low-temperature lithium orthoarsenate by ML-r2SCAN+rVV10 → shear modulus 42 GPa
crystalline Nb3MoC4 on amorphous Al2O3 with 7 O/nm² between them by ML-r²SCAN (remark: a learned potential made the glass) → unrelaxed work of adhesion 1.8 J/m2
monolayer SnS2 on V(110) by ML-r2SCAN+rVV10 → rigid work of separation 8.3 J/m2
Ca4HfIr2TaO12 (R-3), neutral O vacancy, O-rich by ML-r²SCAN → defect formation enthalpy ΔHf 4.3 eV